Calculated results with some random noise added

- monoclinic ZrO2 (space group P21/c), C on O's site next to Mg on Zr's site: approximate hybrid DFT (HSE06) pair binding energy (energy cost of separating the pair) for (C$_{O}$-Mg$_{Zr}$)$^{4-}$ from C$_{O}^{2-}$ + Mg$_{Zr}^{2-}$ -1 eV
- diamond cubic Si (space group Fd-3m), B on Si's site next to interstitial Na: approximate hybrid DFT (HSE06) pair binding energy (energy cost of separating the pair) for (B$_{Si}$-Na$_{i}$)$^{0}$ from B$_{Si}^{-}$ + Na$_{i}^{+}$ 0.16 eV